ML estimates for possibly hypothetical materials.

A neutral Cu vacancy (V(Cu)) in orthorhombic As3Cu9Sc7Se13 (Pnma) (Cu-rich conditions) was studied in ML-r2SCAN meta-GGA, where its E_f equals 0.07 eV. Within ML-r2SCAN+rVV10, the (100) surface of GeTaF7 (Pmn21) is found to have a surface energy σ of 0.23 J/m². Within ML-r2SCAN+rVV10, a neutral Sm vacancy (V(Sm)) in rhombohedral ordered Sm2Te0.5S2.5 (R-3m) (Sm-rich conditions) is found to have an E_f of 7.63 eV. Within ML-r2SCAN meta-GGA, tetragonal Al2As4BeSi (I-4) is found to have an estimated band gap of 1.44 eV.